Estimates for ideal, clean interfaces

Task: estimate the estimated r2SCAN+rVV10 result for Os(0001) deposited on NbSi2(0001) (C40 structure) (remark: this method has passed no lab check, and failed one on pairs that react).
Answer: work of separation 4.68 J/m²

Task: estimate the estimated r2SCAN+rVV10 result for TaSi2(0001) with a LaCu2(0001) overlayer.
Answer: work of separation 3.52 J/m²

Q: What does estimated r2SCAN+rVV10 give for Li(110) deposited on RhSi(001) (FeSi structure) (remark: this method has passed no lab check, and failed one on pairs that react)?
A: The work of separation is 2.27 J/m².

Q: What does estimated r2SCAN+rVV10 give for Li2O(111) with a MgO2H2(0001) overlayer?
A: The work of separation is 0.79 J/m².

Task: estimate the estimated r2SCAN+rVV10 result for Fd-3m LiGa(110) on F-43m ZrCoBi(110) (remark: this method failed a lab check: work of separation).
Answer: work of separation 2.41 J/m²

Q: What does estimated r2SCAN+rVV10 give for HfO2(010) [Pbca] with an Y2C(10-14) overlayer (remark: this method failed a lab check: work of separation)?
A: The work of separation is 2.82 J/m².

Q: What does estimated r2SCAN+rVV10 give for I4/mcm Ta5Ge3(110) on Fddd TiGe2(010)?
A: The work of separation is 3.43 J/m².

Q: What does estimated r2SCAN+rVV10 give for I4/mcm CoSn2(100) on Fm-3m Ca(110)?
A: The work of separation is 2.18 J/m².

Task: estimate the estimated r2SCAN+rVV10 result for ZrTe(10-11) with a NiGe(001) overlayer.
Answer: work of separation 2.34 J/m²

Task: estimate the estimated r2SCAN+rVV10 result for Pa-3 PdAs2(100) on P21/m Pt6Si5(001).
Answer: work of separation 2.14 J/m²

Q: What does estimated r2SCAN+rVV10 give for Fm-3m SnTe(110) on Pca21 HfO2(110)?
A: The work of separation is 0.69 J/m².

Q: What does estimated r2SCAN+rVV10 give for NaI(100) with a NbAu2(10-10) overlayer (remark: this method failed a lab check: work of separation)?
A: The work of separation is 1.08 J/m².

Task: estimate the estimated r2SCAN+rVV10 result for HoHg(100) with a Ta3S2(010) overlayer.
Answer: work of separation 2.18 J/m²

Q: What does estimated r2SCAN+rVV10 give for YPt3(110) with a CaAg(111) overlayer?
A: The work of separation is 3.31 J/m².

Task: estimate the estimated r2SCAN+rVV10 result for ErSb(100) with a MoSi2(001) overlayer.
Answer: work of separation 1.59 J/m²

Task: estimate the estimated r2SCAN+rVV10 result for Sr3V2O8(0001) with a WS2(0001) overlayer.
Answer: work of separation 0.37 J/m²

Q: What does estimated r2SCAN+rVV10 give for NaYS2(10-11) with an α-W(100) overlayer (remark: this method failed a lab check: work of separation)?
A: The work of separation is 1.55 J/m².

Task: estimate the estimated r2SCAN+rVV10 result for Cu2HgSiSe4(010) with an YCu5(10-10) overlayer (remark: this method failed a lab check: work of separation).
Answer: work of separation 1.78 J/m²

Q: What does estimated r2SCAN+rVV10 give for ZnAl2S4(111) with a SrIn2P2(0001) overlayer?
A: The work of separation is 1.32 J/m².

Task: estimate the estimated r2SCAN+rVV10 result for Pm-3n W(100) on Pm-3m BaNbO3(100).
Answer: work of separation 2.93 J/m²

Task: estimate the estimated r2SCAN+rVV10 result for WB2(0001) with a Nb3Sn(110) overlayer.
Answer: work of separation 4.85 J/m²

Task: estimate the estimated r2SCAN+rVV10 result for Pm-3m Ni3Ge(100) on Fd-3m LaRu2(100).
Answer: work of separation 3.97 J/m²

Q: What does estimated r2SCAN+rVV10 give for PbSe(110) with a Zn(0001) overlayer (remark: this method failed a lab check: work of separation)?
A: The work of separation is 0.74 J/m².

Task: estimate the estimated r2SCAN+rVV10 result for P4/mmm SrNb4O6(001) on I4/mcm CuAl2(110).
Answer: work of separation 1.53 J/m²